| crystal | space group | system | method | remark | result |
|---|---|---|---|---|---|
| Sr3InN3 | P6_3/m | (0001) slab, from the bulk band edges | ML-hybrid DFT (HSE06) | - | ionization potential 4.08 eV |
| Hg3Ge5Te2S7F8 | P1 | - | ML-r2SCAN+rVV10 | - | bulk modulus 22.7 GPa |
| Mg2FeTa2O8 | C2/c | vacancy-mediated Ta self-diffusion, ion charge: 3, path: the easiest | ML-r2SCAN on a learned potential's paths | - | migration barrier 2.72 eV |
| Cu4Sc3GaO8 | P63/mmc | - | ML-r2SCAN, without spin-orbit coupling, over all directions | - | mean electron mass 0.76 electron masses |
| ZnSb2O4 | P42/mbc | interstitial H, in the growth that favours it most | ML-r2SCAN with HSE06 band edges | further charges may be stable | formation energy with Fermi level in mid gap 0.65 eV |
| Be9As2S6 | Pnma | (100) surface | ML-DFT (r2SCAN) | - | surface energy 0.57 J/m² |
| amorphous C55H17Si11O17 at 2.711 g/cm³ | - | - | ML-r2SCAN+rVV10 | a learned potential made the glass | formation energy -0.27 eV/atom |
| Na2BeBr4 | Pnma | - | ML-G0W0 with spin-orbit coupling | - | estimated band gap 7.52 eV |
| AgNbO3 | R3c | - | ML-DFT (r2SCAN) | - | electronic permittivity by r2SCAN 6.17 |
| Pd2VAg2Cu2 | C2/m | - | ML-DFT (r2SCAN) | - | plasma frequency 3.26 eV |
| SnNbSmO6 | Pbcn | (102) slab | ML-r2SCAN+U | - | surface energy 1.27 J/m² |
| CsInSb4 | Fdd2 | Sb on Cs's site | ML-hybrid DFT (HSE06) | further charges may be stable | transition level above valence band (0/-1) 0.85 eV |